crystalline Ti₃TaC₄ gate on amorphous HfO₂ by ML-r²SCAN (remark: a learned potential made the glass; this method failed a lab check) => Φm,eff 4.39 eV
B2 KI by ML-HSE => optical dielectric constant 3.25
In (P6/mmm), dilute Ge solute by ML-r²SCAN => solution energy E_sol (elemental solute reference) 0.68 eV
amorphous Si₀.₈Ge₀.₂O₁.₇₁N₀.₁₉ on top of GaN by ML-r2SCAN with hybrid band edges (remark: a learned potential made the glass; this method failed a lab check) => CBO (barrier for electrons) 2.94 eV
Ti₅Mn₃CrRu₅ (Cmmm, orthorhombic) by ML-r²SCAN => plasma frequency ωp 3.51 eV
monolayer MoSe₂ contacted by TaS₂ by ML-r2SCAN+rVV10 => unrelaxed W_sep 0.35 J/m²
Cu₂MgSiS₄ (I4̄2m, tetragonal), Mg_Cu–Cu_Mg double antisite, charge: 0 by ML-r²SCAN => defect formation energy E_form of a closely spaced antisite pair 0.49 eV
GaSi₂As (Pmn2₁, orthorhombic) by ML-r2SCAN0 => formation energy from the elements -0.23 eV/atom
MgTb₂Se₄ (R3̄m, rhombohedral) by ML-GW (G0W0@r2SCAN) (remark: 4f levels left out) => predicted Eg 3.15 eV
In₆As₂Se₅O (Pm, monoclinic) by ML-r2SCAN+rVV10 => shear modulus 15.6 GPa
Cs2LiPO4 (Pnma) by ML-r²SCAN => shear modulus 17.2 GPa
Sn (100)/Mo₂C (110) (ζ-Fe2N type) interface by ML-r2SCAN+rVV10 (remark: this method failed a lab check) => work of separation W_sep 2.80 J/m²
Li₂PbTeO₆ (R3̄, rhombohedral) by ML-r2SCAN+rVV10 => electron effective mass 0.45 m_0
Ag₂VO₂(AsO₄) (P1̄, triclinic), Se atom occupying an As lattice site (Se_As) by ML-HSE (remark: further charges may be stable) => (0/+) level relative to the valence band maximum 1.72 eV
MnAlZrO₅ (Cmc2₁, orthorhombic), temperature: 300 K by ML-r2SCAN+U => monoisotopic lattice thermal conductivity 7.2 W/(m·K)
Sr₃B₂S₆ (C2/c, monoclinic), Hg atom occupying a Sr lattice site (Hg_Sr) by ML-r2SCAN with HSE06 band edges (remark: further charges may be stable) => (-/0) level relative to the valence band maximum 2.62 eV
Zn0.875Cd0.125Se/GaSb on Al0.5625Ga0.4375Sb(001) by ML-HSE06 with spin–orbit coupling (remark: this method failed a lab check) => CBO (second layer − the first layer) 0.37 eV
GaAs0.1875P0.75Sb0.0625/Al0.875Ga0.125P on GaAs(001) by ML-HSE06 with spin–orbit coupling (remark: this method failed a lab check) => CBO (second layer − the first layer) -0.43 eV
ScPtGa (P1̄, triclinic) by ML-r²SCAN => plasma frequency ωp 3.30 eV
monolayer InSe contacted by Ir (111) by ML-r2SCAN+rVV10 with HSE06 band edges (remark: this method failed a lab check) => electron injection barrier 0.55 eV
amorphous P52B48 oxide by ML-r2SCAN+rVV10 (remark: a learned potential made the glass) => energy of formation -2.37 eV/atom
Rb3NiO2 (P42/mnm) by ML-HSE => predicted Eg 2.55 eV
FrFe(SO4)2 (P-3) by ML-r2SCAN+U => electron effective mass 11.1 m_0
InGaP₂ (001) contacted by Ti₂Pd by ML-r²SCAN => interface energy per unit area -0.43 J/m²
Tm₃UIn₁₂ (P4/mmm, tetragonal), neutral U-site vacancy (V_U), under uranium-rich conditions by ML-r²SCAN => energy of formation 1.10 eV
HfRe₈Sb₂ (Immm, orthorhombic) by ML-r²SCAN => formation energy from the elements 0.05 eV/atom
CaPtF₆ (011̄2) grown on SrO (100) by ML-r2SCAN+rVV10 with HSE06 band edges => VBO (film − the substrate) -2.93 eV
Lu₃Tc gate on amorphous HfSiO₄ by ML-r²SCAN (remark: a learned potential made the glass; this method failed a lab check) => Φm,eff 3.71 eV
amorphous La59Te41 oxide by ML-r2SCAN+rVV10 (remark: a learned potential made the glass) => E-modulus 54 GPa
amorphous As38Ge37Se25 by ML-r2SCAN with HSE06's shift (remark: a learned potential made the glass; this method failed a lab check) => predicted Tauc optical gap 0.69 eV
K₉Ac₆Bi₃Mo₃S₂₅ (P1̄, triclinic), antisite Ac on the S sublattice (Ac_S) by ML-DD-RSH-CAM (remark: further charges may be stable) => (0/+) level relative to the valence band maximum 1.40 eV
SrCaGeS4 (P21/m) by ML-r²SCAN => shear modulus 18.1 GPa